A fitted model's guesses for materials that may not exist (not first-principles results).

compound & symmetry & theory & predicted blueshift of the absorption onset from the bandgap [eV] \\
\hline
SiS₂O₆ & P2₁/c, monoclinic & ML-r2SCAN+rVV10 shifted to the HSE06 gap & 0.173 \\